Machine-learning estimates, not calculations

## HfO2 (Pca21), Ti_Hf substitutional defect in the first coordination shell of one Ag atom in place of a host Hf atom
ML-HSE06 results
remark: shallow levels aren't counted
0/-1 level relative to the VBM: 0.89 eV